# Predictions of a model fitted to DFT

We ran ML-r2SCAN+rVV10 on ordered Cd₀.₂Mg₀.₈Se (I-4m2) (temperature: 300) and found that its direction-averaged phonon thermal conductivity of the isotopically pure crystal at 300 K from the Boltzmann transport equation with r2SCAN is 9 W/m-K.

We ran ML-r2SCAN with HSE06 band edges on S at the O position (S_O) in yttrium orthoniobate (C2/c) (under the most favorable growth conditions for the defect) (remark: further charges may be stable) and found that its defect formation energy E^f for a mid-gap Fermi level is 2.0 eV.

When the (110) surface of Ba3Tc2O7 (I4/mmm) is calculated with ML-r2SCAN+rVV10, the ionisation energy is 4.0 eV.

When BaMg(SO₄)₂ (R-3) is calculated with ML-r²SCAN, the incompressibility is 56 GPa.